Within ML-r²SCAN, the niobium germanide Nb7Ge3 [No. 11] is found to have a predicted bandgap of 0.00 eV.
Within ML-r²SCAN, intermetallic SrLaPd2Ga2 [No. 164] is found to have a predicted bandgap of 0.00 eV.